# Surrogate-model predictions for materials that may not exist (not simulated directly)

[ML-HSEsol] Cs₂₄MgCd₇I₄₀ (cesium magnesium cadmium iodide) (space group I4̄m2): estimated E_gap with SO coupling = 3.40 eV
[ML-DFT (r2SCAN)] BaAgPd2Ga (space group I4mm): interband part of Im ε(ω) at a photon energy of 5 eV = 4.06